Estimates for ideal, clean interfaces

Ag (110) [Fm3̄m]/ZrPtGe (001) [Pnma] stack
functional: ML-estimated r2SCAN+rVV10
work of separation (WoS): 2.3 J/m^2

Ta₂Si (211) [I4/mcm]/BaHCl (001) [P4/nmm] stack
functional: ML-estimated r2SCAN+rVV10
remark: this method failed a lab check: work of separation
work of separation (WoS): 0.7 J/m^2

NbTe₂ (201̄) [C2/m]/ScPt₃ (111) [Pm3̄m] stack
functional: ML-estimated r2SCAN+rVV10
work of separation (WoS): 1.6 J/m^2

Cd (0001) deposited on polar orthorhombic hafnia-structured HfO₂ (100)
functional: ML-estimated r2SCAN+rVV10
remark: this method failed a lab check: a work of adhesion's change between two substrates
interfacial cleavage energy: 0.6 J/m^2

Fm-3m Ag(110) on P-43m Cu3TaS4(110)
functional: ML-estimated r2SCAN+rVV10
remark: this method failed a lab check: work of separation
work of separation (WoS): 0.9 J/m^2

Nb₂B₃ (010) [Cmcm]/Ca₃SnO (110) [Pm3̄m] stack
functional: ML-estimated r2SCAN+rVV10
remark: this method failed a lab check: work of separation
work of separation (WoS): 1.3 J/m^2

Y (0001) deposited on SrF₂ (110)
functional: ML-estimated r2SCAN+rVV10
remark: this method failed a lab check: a work of adhesion's change between two substrates
interfacial cleavage energy: 0.8 J/m^2

KInTe₂ (110) [I4/mcm]/BAs (110) [F4̄3m] stack
functional: ML-estimated r2SCAN+rVV10
work of separation (WoS): 0.6 J/m^2

Mo₃B₂ (100) [P4/mbm]/ZnCl₂ (010) [Pna2₁] stack
functional: ML-estimated r2SCAN+rVV10
remark: this method failed a lab check: work of separation
work of separation (WoS): 2.2 J/m^2

Pmn21 Cu2ZnSiS4(010) on P63/m Si3N4(10-10)
functional: ML-estimated r2SCAN+rVV10
work of separation (WoS): 1.2 J/m^2

Ti₄O₅ (100) [I4/m]/Sn (110) [I4₁/amd] stack
functional: ML-estimated r2SCAN+rVV10
work of separation (WoS): 1.7 J/m^2

Fm-3m Pt(100) on Pm-3n Mo3Si(100)
functional: ML-estimated r2SCAN+rVV10
work of separation (WoS): 5.4 J/m^2